CaZnZr2N4 (space group Cmcm) / ML-r2SCAN / bulk modulus B 171 GPa
CuAlSn2P4 (space group I-4) / ML-r²SCAN+rVV10 / bulk modulus B 81 GPa
Rb2PbSnBr4Cl2 (space group C2/c) / ML-r²SCAN+rVV10 / bulk modulus B 20 GPa
ZnMn2O2F8 (space group P-1) / ML-r²SCAN+rVV10 / bulk modulus B 38 GPa
Li3Ti4Ni4In3Sn (space group R3m) / ML-r²SCAN+rVV10 / bulk modulus B 124 GPa
Ba3La2Sc4Zn3Se15 (space group Pnma) / ML-r²SCAN+rVV10 / bulk modulus B 58 GPa
CaCuSe4O10 (space group P-1) / ML-r²SCAN+U / bulk modulus B 32 GPa
Be2Ti7O16 (space group Fm-3m) / ML-r2SCAN / bulk modulus B 213 GPa